A fitted model's guesses (not simulated directly):

crystal	space group	method	reflectivity at the bottom of the spectral dip [%]
Ag3TeSe2	P21/m	ML-r2SCAN+rVV10	25.4
CaLa2Ti	P63/mmc	ML-r2SCAN	60.0
Fe2Co5Ga	R-3m	ML-r2SCAN	50.7
Zr3Ag2Pt6Au	Amm2	ML-r2SCAN	50.3
Si2IrGa	F-43m	ML-r2SCAN	36.8
Mg8IrPt2	C2/m	ML-r2SCAN	53.9
Sr4Ni3Zn	P4/mmm	ML-r2SCAN	47.8
Ca2Dy3Y3Pd8	Pmmm	ML-r2SCAN	29.2
Sc4Au3Zn	R-3m	ML-r2SCAN	32.2
Ta2YCo	P4/mmm	ML-r2SCAN	49.4
LaAgAu	Pmma	ML-r2SCAN	36.3
Ba2Cu4InSb3	P-4m2	ML-r2SCAN	37.0
Sc2CoGa	Fm-3m	ML-r2SCAN	42.3
ZrV2Zn3	P4/mmm	ML-r2SCAN	51.0
La2MgNi4Al3	P-4m2	ML-r2SCAN	51.5
LaCu4Al2	I4/mcm	ML-r2SCAN	48.3